compound  symmetry  system  method  remark  (0/1−) acceptor level above the valence band [eV]
BeSiAs2  I-42d  Al on Si's site  ML-HSE06 hybrid DFT  further charges may be stable  0.06